Surrogate-model predictions

1. sodium lutetium sulfide (0001)/Cu$_{2}$CdSiSe$_{4}$(010) junction: surrogate r²SCAN+rVV10 work per unit area to separate the interface into two free surfaces 0.36 J/m2
2. dysprosium dihydride (111)/Ti$_{6}$Ge$_{5}$(010) junction: surrogate r²SCAN+rVV10 work per unit area to separate the interface into two free surfaces 1.99 J/m2
3. PrMg$_{2}$(110)/TmAu(100) junction: surrogate r²SCAN+rVV10 work per unit area to separate the interface into two free surfaces 2.45 J/m2
4. ditantalum boride (101)/MgAu(110) junction: surrogate r²SCAN+rVV10 work per unit area to separate the interface into two free surfaces 2.76 J/m2
5. I4/mcm Mo2B(101) on Fm-3m MnS(100): surrogate r²SCAN+rVV10 (remark: this method failed a lab check: work of separation) work per unit area to separate the interface into two free surfaces 2.24 J/m2
6. Ag(111) on Ga2O3(11−20) (corundum structure): surrogate r²SCAN+rVV10 (remark: this method failed a lab check: a work of adhesion's change between two substrates) reversible work per unit area to separate the interface into two free surfaces 0.86 J/m2
7. magnesium diboride (0001)/rhodium(100) junction: surrogate r²SCAN+rVV10 work per unit area to separate the interface into two free surfaces 5.47 J/m2
8. barium(110) in contact with ditungsten boride (101) (CuAl2 structure): surrogate r²SCAN+rVV10 (remark: this method has passed no lab check, and failed one on pairs that react) reversible work per unit area to separate the interface into two free surfaces 2.21 J/m2
9. silicon(110)/SrTiN$_{2}$(001) junction: surrogate r²SCAN+rVV10 work per unit area to separate the interface into two free surfaces 0.82 J/m2
10. monoclinic molybdenum dioxide (10$\bar{1}$)/Ta$_{2}$GaC(0001) junction: surrogate r²SCAN+rVV10 work per unit area to separate the interface into two free surfaces 4.09 J/m2
11. trigonal praseodymium(III) oxide (0001)/calcium chloride (010) junction: surrogate r²SCAN+rVV10 work per unit area to separate the interface into two free surfaces 0.63 J/m2
12. zinc monoantimonide (010)/indium phosphide (110) junction: surrogate r²SCAN+rVV10 work per unit area to separate the interface into two free surfaces 0.9 J/m2
13. palladium silicide (0001)/cubic carbon(111) junction: surrogate r²SCAN+rVV10 (remark: this method failed a lab check: work of separation) work per unit area to separate the interface into two free surfaces 4.08 J/m2
14. ruthenium diboride (110)/silicon disulfide (010) junction: surrogate r²SCAN+rVV10 (remark: this method failed a lab check: work of separation) work per unit area to separate the interface into two free surfaces 0.61 J/m2
15. Co$_{2}$FeAl(111)/silver subfluoride (01$\bar{1}$1) junction: surrogate r²SCAN+rVV10 work per unit area to separate the interface into two free surfaces 2.29 J/m2
16. HfMo$_{2}$(100)/terbium nitride (100) junction: surrogate r²SCAN+rVV10 (remark: this method failed a lab check: work of separation) work per unit area to separate the interface into two free surfaces 3.1 J/m2